Machine-learning estimates, not calculations

Within estimated HSE, Mg on Hf's site next to W on Hf's site in HfO2 (Pca21) is found to have a binding energy (positive if they attract) (Mg_Hf(+1) + W_Hf(+2) → Mg_Hf–W_Hf(+3)) of 0.18 eV.